Surrogate-model predictions

gallium monophosphide (GaP), N–vacancy pair moving on the P sublattice, q = -3 / ML-estimated r²SCAN / migration barrier 2.78 eV
A-type lanthanum sesquioxide, La-site Ba next to O-site C / estimated HSE06 / pairing energy (Ba_La′ + C_O′′ ⇌ (Ba_La–C_O)′′′, energy cost of separating the pair) -0.51 eV
fluorite ceric oxide, Ce-site Ge next to the Cl interstitial / ML-predicted HSE06 / pairing energy (Ge_Ce^• + Cl_i^• ⇌ (Ge_Ce–Cl_i)^••, energy cost of separating the pair) 0.84 eV
hafnon (hafnium(IV) silicate), Si-site Sc next to Si-site Sc / surrogate HSE06 (remark: shallow levels aren't counted) / ε(+/0) − Ev 0.54 eV
monoclinic zirconium(IV) oxide, Zr-site Y next to interstitial O / ML-HSE06 (remark: shallow levels aren't counted) / ε(+/-) − Ev 1.24 eV
rutile titanium(IV) oxide, Ti-site Cu next to O-site I / ML-HSE06 (remark: shallow levels aren't counted) / ε(-/2-) − Ev 1.86 eV
elemental silicon (Si), substitutional Zn dopant next to the Be interstitial / surrogate HSE06 (remark: shallow levels aren't counted) / Ec − ε(+/0) 1.08 eV
low quartz (silicon(IV) oxide), Si-site Sn next to the K interstitial / estimated HSE06 / pairing energy (Sn_Si^× + K_i^• ⇌ (Sn_Si–K_i)^•, energy cost of separating the pair) 0.22 eV
beta-gallium sesquioxide (C2/m, no. 12), Ga-site In next to the C interstitial / estimated HSE06 (remark: shallow levels aren't counted) / ε(2+/+) − Ev 2.34 eV
InGaZnO4 (P2/m), Ga on O's site next to a vacancy of O, an ordered alloy / surrogate HSE06 / pairing energy (Ga_O^• + V_O^•• ⇌ (Ga_O–V_O)^•••, energy cost of separating the pair) 0.31 eV
cubic diamond (carbon), substitutional B dopant next to the H interstitial / estimated HSE06 / pairing energy (B_C′ + H_i^• ⇌ (B_C–H_i)^×, energy cost of separating the pair) 2.07 eV
zinc blende boron monoarsenide (F-43m, no. 216), migration of the Mo interstitial, q = +1 / estimated HSE06 / migration barrier 2.47 eV
alpha-aluminum(III) oxide, Al-site Sn next to the N interstitial / ML-estimated HSE06 / pairing energy (Sn_Al^• + N_i^• ⇌ (Sn_Al–N_i)^••, energy cost of separating the pair) -0.28 eV
rutile tin(IV) oxide (P4_2/mnm, no. 136), Sn-site Ga next to Sn-site Si / surrogate HSE06 / pairing energy (Fermi level at the conduction band minimum, energy cost of separating the pair) 0.12 eV
rutile germanium(IV) oxide (P4_2/mnm, no. 136), Fe–vacancy pair moving on the Ge sublattice, q = -5 / ML-estimated r²SCAN / migration barrier 2.47 eV
hafnium zirconate (HfZrO4) (Pc, no. 7), O-site Te next to Hf-site Ti, ordered alloy structure / ML-HSE06 / pairing energy (Te_O^•••••• + Ti_Hf^× ⇌ (Te_O–Ti_Hf)^••••••, energy cost of separating the pair) 1.55 eV
gallium(III) antimonide (GaSb), migration of the F interstitial, q = -1 / ML-r²SCAN / migration barrier 0.97 eV
gallium mononitride (GaN), Be interstitial next to the vanadium interstitial / estimated HSE06 (remark: shallow levels aren't counted) / ε(5+/4+) − Ev 0.62 eV
monoclinic hafnium(IV) oxide (P2_1/c, no. 14), Hf-site In next to O-site P / ML-estimated HSE06 / pairing energy (Fermi level at the host's own trapped hole's level, energy cost of separating the pair) 1.36 eV
cuprite red copper oxide (Pn-3m, no. 224), migration of the W interstitial, q = +3 / surrogate HSE06 / migration barrier 1.12 eV
2H-moly disulfide, Mo-site Li next to Mo-site Ti / ML-predicted HSE06 (remark: shallow levels aren't counted) / Ec − ε(-/2-) 0.75 eV
calcium difluoride (CaF2) (Fm-3m, no. 225), Ca-site C next to Ca-site Na / ML-HSE06 / pairing energy (neutral pair from neutral constituents, energy cost of separating the pair) 4.1 eV
MgO (Fm-3m), Li on Mg's site next to interstitial Cr / surrogate HSE06 / pairing energy (Li_Mg′ + Cr_i^••• ⇌ (Li_Mg–Cr_i)^••, energy cost of separating the pair) 1.9 eV
sinoite (disilicon dinitride oxide), Si-site P next to the Li interstitial / ML-estimated HSE06 / pairing energy (neutral pair from neutral constituents, energy cost of separating the pair) 3.75 eV
4H-SiC (P63mc), Ta on C's site next to interstitial Na / ML-estimated HSE06 / pairing energy (Ta_C^• + Na_i^• ⇌ (Ta_C–Na_i)^••, energy cost of separating the pair) 0.02 eV
zinc-blende GaAs (F-43m), W on Ga's site next to interstitial Cr / surrogate HSE06 / pairing energy (neutral pair from neutral constituents, energy cost of separating the pair) 0.85 eV
c-boron nitride, B-site Al next to the Li interstitial / ML-HSE06 (remark: shallow levels aren't counted) / ε(+/-) − Ev 5.2 eV
indium monophosphide (InP), migration of the Au interstitial, q = -1 / ML-predicted HSE06 / migration barrier 0.78 eV
bixbyite diindium trioxide, missing In atom next to a missing In atom / ML-HSE06 / pairing energy (neutral pair from neutral constituents, energy cost of separating the pair) 1.31 eV
cadmium(II) telluride (CdTe), migration of the Sn interstitial, q = +4 / ML-r²SCAN / migration barrier 1.29 eV
wurtzite AlN (P63mc), Hf on Al's site next to Sn on Al's site / surrogate HSE06 / pairing energy (Fermi level at the conduction band minimum, energy cost of separating the pair) 1.27 eV
zinc monoselenide (ZnSe), Se-site F next to Zn-site Li / ML-HSE06 / pairing energy (neutral pair from neutral constituents, energy cost of separating the pair) 3.44 eV